Estimates, from a fitted model

Key facts about RbCl3
• ML-estimated Debye temperature: 213 K
Key facts about Re0.79Mo0.21
• ML-estimated Debye temperature: 314 K